Surrogate-model predictions

Formula; Symmetry; Case; Method; Migration barrier [eV]
tetragonal tin monoxide; -; Ti_{i} migration, q = +2; ML-HSE; 1.02
4H-silicon carbide; -; P_{i} migration, q = 0; ML-estimated r²SCAN; 1.45
β-gallium(III) oxide; -; Si_{i} migration, q = 0; estimated HSE; 0.63
zinc-blende cadmium telluride; -; Co_{i} migration, q = +1; ML-r²SCAN; 0.49
ZnS; F-43m; Ru migration by the interstitial mechanism, zinc-blende, charge 0; ML-estimated r²SCAN; 0.93
fcc silver; -; Ag-vacancy-assisted migration of Ag-site Zn; ML-estimated r²SCAN; 0.6
orthorhombic yttrium fluoride; -; Ta_{i} migration, q = +2; surrogate HSE; 1.73
fluorite-type calcium fluoride; -; K_{i} migration, q = +1; ML-estimated r²SCAN; 2.05
zinc-blende ZnSe; -; P_{i} migration, q = -1; surrogate r²SCAN; 0.8
ordered zinc-blende Si0.5Ge0.5; -; Co_{i} migration, q = +2; surrogate r²SCAN; 0.59
rutile germania; -; O-vacancy-assisted migration of O-site S, q = 0; ML-predicted r²SCAN; 3.62
ordered ferroelectric Hf0.5Zr0.5O2; -; Mn_{i} migration, q = +2; ML-predicted HSE; 2.4